compound  space group  theory  400–700 nm absorption cross section per volume of a sphere in water in the small-particle limit [μm²/μm³]
PdAg2  P63/mmc  ML-r2SCAN meta-GGA  24.2
Sr<sub>3</sub>Cr<sub>4</sub>Sn<sub>4</sub>  Immm, no. 71  ML-r2SCAN meta-GGA  14.5
Ni<sub>6</sub>N<sub>2</sub>B  P-62m, no. 189  ML-r2SCAN meta-GGA  16.6
Sr2PdIrZn4  Amm2  ML-r2SCAN meta-GGA  24.5
Ba<sub>3</sub>Au<sub>8</sub>Ge<sub>3</sub>  Immm, no. 71  ML-r2SCAN meta-GGA  20.9
NiSnTe  Pca2<sub>1</sub>, no. 29  ML-r2SCAN meta-GGA  9.6
Ti<sub>4</sub>NbAl<sub>3</sub>  P4/mmm, no. 123  ML-r2SCAN meta-GGA  13.0
La<sub>2</sub>Cu<sub>6</sub>IrRh<sub>3</sub>  P6/mmm, no. 191  ML-r2SCAN meta-GGA  14.6
AlTiS<sub>4</sub>  Pm, no. 6  ML-r2SCAN meta-GGA  11.1
LaPt<sub>2</sub>Ga<sub>5</sub>  Immm, no. 71  ML-r2SCAN meta-GGA  13.9
Zr3HgPd14Pt3W  P1  ML-r2SCAN meta-GGA  10.3
Ti<sub>2</sub>PS<sub>2</sub>  R-3m, no. 166  ML-r2SCAN meta-GGA  13.6
ScTa<sub>2</sub>Pt<sub>9</sub>  P4/mmm, no. 123  ML-r2SCAN meta-GGA  6.55
DyPtCu  P-6m2, no. 187  ML-r2SCAN meta-GGA  15.1
BaAu<sub>2</sub>SnMg  I-4m2, no. 119  ML-r2SCAN meta-GGA  21.6
Y<sub>12</sub>Ag<sub>2</sub>SnRh<sub>14</sub>S<sub>4</sub>  Pmmn, no. 59  ML-r2SCAN meta-GGA  17.6
CuAuTe<sub>3</sub>  P3m1, no. 156  ML-r²SCAN+rVV10  21.3
Zr5CuGa4  P4/mmm  ML-r2SCAN meta-GGA  14.3
MgPt<sub>2</sub>In<sub>5</sub>  Immm, no. 71  ML-r2SCAN meta-GGA  14.8
Ag<sub>2</sub>GeSn<sub>6</sub>  C2/m, no. 12  ML-r2SCAN meta-GGA  9.8
LaCu<sub>2</sub>Sn  R-3m, no. 166  ML-r2SCAN meta-GGA  19.1
Ca8Al8CoSi7  P4mm  ML-r2SCAN meta-GGA  12.1
Ba2Ag3Al4Sn  P-4m2  ML-r2SCAN meta-GGA  18.6
V12Ni2Sn3Bi3Se9  Pm  ML-r²SCAN+rVV10  12.3